Compound & Space group & System & Theory & Remark & IP [eV] \\
\hline
MgTe2 & Pa-3 & (100) surface, from the bulk band edges & ML-r2SCAN & - & 5.34 \\
InDyTe3 (011) & Pnma, orthorhombic & from the bulk band edges & ML-r²SCAN+rVV10 & 4f levels left out & 5.27 \\
Mn2V2O7 (110) & C2/m, monoclinic & from the bulk band edges & ML-r²SCAN+U & - & 6.23 \\
LiAgCdGeS4 (110) & I-4, tetragonal & from the bulk band edges & ML-HSE06 & - & 6.85 \\
Ag2SnTe3 (110) & Cmc21, orthorhombic & from the bulk band edges & ML-HSE06 & - & 5.28 \\
CdH22C28I2N6O6 (010) & C2/c, monoclinic & from the bulk band edges & ML-HSE06 & - & 6.08 \\
K2PuBr6 (001) & C2/m, monoclinic & from the bulk band edges & ML-r²SCAN+U+rVV10 & - & 6.90 \\
C11H10N2 (001) & P-1, triclinic & from the bulk band edges & ML-r²SCAN+rVV10 & - & 5.10 \\